We used a machine-learned model to estimate what the named method would give for every value below; these are not calculations or measurements. Some random noise has been added.

For the defect-pair binding energy of substitutional P on the O site as a nearest neighbour of one O atom in an interstitial position in Y2O3 (remark: all defects neutral), surrogate HSE06 yields 2.8 eV.
Here the defect-defect binding energy for Al at a site normally held by Si immediately neighbouring an interstitial C atom in SiGe (remark: all defects neutral) is given by surrogate HSE06 as 0.87 eV.
When Li(110) bonded to N-ended Ta2N(-12-11) (ε-Fe2N structure) with O at 7.8 atoms per nm² in between (remark: not checked against measurements) is treated with surrogate r2SCAN, the interfacial work of separation (both surfaces relaxed, impurity retained by the one that binds it more strongly) is 2.3 J/m2.
We consider a single N interstitial in the first coordination shell of the Ag_i defect in ZnO, for which the surrogate HSE06 pair binding strength (energy by which the neutral pair lies below its separate neutral constituents) is 2.0 eV.
Next is a single Zn interstitial at the junction of BaGe6 and Si(110) (remark: an idealized interface), where surrogate r2SCAN puts the segregation energy per dopant atom at -1.9 eV.
For Sn(100) deposited over Cl at 2.3 atoms per nm² on litharge-type SnO(001) (remark: this method failed a lab check: a work of adhesion's change between two substrates), the surrogate r2SCAN+rVV10 relaxed work of separation (cost per unit area of detaching the film, with the impurity on the more favourable face) is 0.30 J/m2.
